Surrogate-model predictions

ML-r2SCAN+rVV10 predicts that a Bi(01-15) [R-3m]/Mo5Si3(110) [I4/mcm] stack has a W_sep of 2.07 J m⁻².
ML-r2SCAN+rVV10 gives Fm-3m NbC(100) on C2/c Lu2SiO5(10-1) (remark: this method failed a lab check: work of separation) a W_sep of 1.17 J m⁻².
ML-r2SCAN+rVV10 predicts that an AuSn(10-11) [P6_3/mmc]/CaO(100) [Fm-3m] stack (remark: this method failed a lab check: work of separation) has a W_sep of 0.8 J m⁻².
ML-r2SCAN+rVV10 predicts that a NaYS2(0001) [R-3m]/TlCl(110) [Pm-3m] stack has a W_sep of 0.56 J m⁻².